Crystal  Space group  System  Method  Remark  Result
Ag2 Cd1 In2 S5  C2221  -  ML-DFT-HSE06  -  estimated band gap 1.53 eV
Bi4 C1 Co1 Dy10(510) surface  C222  -  ML-r²SCAN+rVV10  -  work function 3.34 eV
amorphous S57Hf24Ge19 oxide  -  -  ML-r²SCAN with HSE06's shift  a learned potential made the glass; this method failed a lab check  estimated Tauc gap 5.85 eV
Ca3 Sc4(41-50) surface  R-3  -  ML-DFT-PBEsol  -  work function 3.00 eV
AlB2-type YSi2 (10-10) on a SrNb2O6 (010) substrate, fit 4  -  -  ML-r²SCAN+rVV10 with HSE06 band edges  this method failed a lab check  electron barrier 0.40 eV
Co (10-10) contact to Bi2Te3 monolayer  -  -  ML-r²SCAN+rVV10 with HSE06 band edges  this method failed a lab check  electron barrier -0.70 eV
Sr3CaPtO6  R-3c  -  ML-DFT-r2SCAN  -  mean electron mass 5.5 m_e
Mg1 Sn1 Sr1  Pnma  -  ML-DFT-r2SCAN  -  bulk modulus 39.1 GPa
Ge1 O8 Pt3  C222  Ga_{Ge}  an ML model of the study of a defect (r²SCAN, against HSE06's band edges)  further charges may be stable  defect's formation energy in mid-gap, under the growth that favours it 0.19 eV
Ba1 O11 Zr5  P21/c  -  ML-r²SCANh  -  static permittivity 20.1
Ga1 O6 Sc2 V1  C2  -  ML-r²SCAN+U  without LO-TO splitting  top optical phonon 677 cm-1
Ru1 Te2  Pnnm  Sb_{Te}  ML-DFT-HSE06  further charges may be stable  transition level above valence band (0/-1) 0.00 eV